Machine-learning estimates, not calculations

{"formula": "monoclinic Ga₂O₃", "case": "B–Se complex (B_Ga–Se_O)", "xc": "ML-estimated DFT-HSE06", "remark": "shallow levels aren't counted", "(4+/5+) defect level below the bottom of the conduction band [eV]": 3.91}
{"formula": "monoclinic ZrO₂", "sg": "P2₁/c", "case": "Ba–Y complex (Ba_Zr–Y_Zr)", "xc": "surrogate DFT-HSE06", "remark": "shallow levels aren't counted", "(-/0) defect level below the bottom of the conduction band [eV]": 4.39}